According to ML-r²SCAN, Pd with Na in solid solution (500 K) has a segregation free energy at grain boundaries (ΔF_seg) of -0.26 eV. At the ML-PBEsol level, Tl5Cd2Au2 intermetallic in P-6, no. 174 shows a compression modulus of 46.4 GPa. According to ML-r²SCAN, 50Nb2O5-36.1SiO2-8.2Al2O3-5.7Ta2O5 glass (mol%) (remark: a learned potential made the glass) has a static relative permittivity of 14.1. According to ML-r2SCAN+rVV10 with HSE06 band edges, ZrS2 monolayer on a Rh(110) electrode (remark: this method failed a lab check) has a barrier height Φ_Bn of 0.65 eV. At the ML-r²SCAN level, the (0 1 2) facet of AuPt intermetallic in Pmmm, no. 47 shows a γ_surf of 1.30 J/m2. At the ML-r2SCAN+rVV10 level, the (0 0 1) facet of magnesium indium sulfide (MgIn2S4) in I-42m, no. 121 shows a valence band maximum below the vacuum level of 6.36 eV. At the ML-r2SCAN with HSE06 band edges level, Ta3Au on AlGaN2(000-1) (remark: this method failed a lab check) shows a barrier height Φ_Bn of 1.79 eV. At the ML model of a dielectric-dependent hybrid+SOC level, a β-Al0.5In0.25Ga1.25O3/β-Al0.75Ga1.25O3 heterostructure, strained to β-Al0.25Ga1.75O3 (−201) (remark: this method failed a lab check) shows a conduction band offset of the second layer with respect to the first layer of 0.33 eV. At the ML-PBEsol level, the (0 1 5) facet of zinc zirconium nitride (Zn2Zr3N5) in Immm, no. 71 shows a vacuum work function of 3.25 eV. According to ML-r2SCAN with HSE06 band edges, the AlP(110)–ScB12 interface (remark: this method failed a lab check) has a barrier height Φ_Bn of 0.44 eV. At the ML-r²SCAN level, Cs4Sc6Mo3O16 in C2/m shows an enthalpy of formation of -2.84 eV per atom. At the ML-r²SCAN level, La4Be6Ga2Pd3Rh in C2/m, no. 12 shows a plasma frequency ω_p of 3.12 eV. At the ML-RPBE level, the (1 1 2) facet of palladium zinc antimonide (Pd12ZnSb3) in P4/mmm, no. 123 shows an adsorption energy of atomic nitrogen at the GGA-RPBE level of 1.20 eV. According to ML-r²SCAN, an Ir3Cd/ZrO2 gate stack (remark: a learned potential made the glass; this method failed a lab check) has a WF_eff of 4.29 eV. According to ML-HSE06+SOC, a GaSb/In0.625Ga0.375As0.5625Sb0.4375 heterostructure, strained to InAs0.5625Sb0.4375 (110) (remark: this method failed a lab check) has a valence band offset of the first layer with respect to the second layer of 0.25 eV. At the ML-r2SCAN+rVV10 level, Ga4SbP3 in Cmcm, no. 63 (remark: without LO-TO splitting) shows a highest Γ-point phonon frequency of 384 1/cm. According to ML-r²SCAN, Ni3RhGa4 intermetallic in I4/mmm, no. 139 has an estimated VBM–CBM gap of 0.00 eV. According to ML-HSE06+SOC, an AlAs0.625Sb0.375/Al0.9375Ga0.0625Sb heterostructure, strained to GaSb (001) (remark: this method failed a lab check) has a conduction band offset of the second layer with respect to the first layer of 0.46 eV. According to an ML model of a dielectric-dependent hybrid+SOC, β-AlScO3/β-Al1.25In0.5Ga0.25O3 on β-Al0.75In0.25GaO3(001) (remark: this method failed a lab check) has a conduction band offset of the second layer with respect to the first layer of -1.23 eV. According to ML-r2SCAN+rVV10, fluorite-type ThO2(110) with an Au(111) overlayer (remark: this method failed a lab check) has a reversible work per unit area to separate the interface into two free surfaces of 0.81 J/m2. At the ML-r²SCAN level, calcium uranium oxide (CaUO4) in P2/c, no. 13 shows an electron effective mass m* of 14.8 mₑ. According to ML-r2SCAN+rVV10, the (1 1 1) facet of sodium thallium neptunium oxide (NaTl4Np3O12) in Im-3m, no. 229 has a γ_surf of 0.69 J/m2. At the ML-r2SCAN, quasi-harmonic to first order level, BaMgB2O5 in C2 shows an average linear CTE at 300 K (r2SCAN) of 10.7 10⁻⁶/K. At the ML-r²SCAN level, Cs2Ca2TeO6 in R-3 shows an electron effective mass m* of 0.53 mₑ. According to ML-r²SCAN, BaSb2P2O6 in P4bm has a mean linear CTE at 300 K of 12.3 10⁻⁶/K. At the ML-HSE06 with spin-orbit coupling level, CdGeB2Se4 in Pnnm, no. 58 shows an estimated VBM–CBM gap of 1.68 eV. At the ML-r²SCAN level, 55B2O3-23.3SiO2-21.7MgO glass (mol%) (remark: a learned potential made the glass) shows a static relative permittivity of 4.30. At the ML-r2SCAN+rVV10 with HSE06 band edges level, I4/mmm Ba2SnO4(001) on P-3m1 Hf2N2S(0001) shows a valence band offset of the film with respect to the substrate of -2.13 eV. At the ML-r2SCAN+U level, barium magnesium oxide (BaMg3O4) in Pmn21, no. 31 (temperature: 300 K) shows a k_L (no isotope scattering) of 6.1 W/(m K). At the ML-r²SCAN level, the RaSeO4 (3 3 1) surface in F-43m, no. 216 shows a valence band maximum below the vacuum level of 6.51 eV. At the ML-r2SCAN+rVV10 level, 30.7Ta2O5-48.4ZrO2-20.9TiO2 glass (mol%) (remark: a learned potential made the glass) shows an elastic modulus of 110 GPa. At the ML-r²SCAN level, a neutral N vacancy defect in Ti2CN in P4/mmm, no. 123 (nitrogen chemical potential at its upper limit) shows a defect formation energy of 2.89 eV.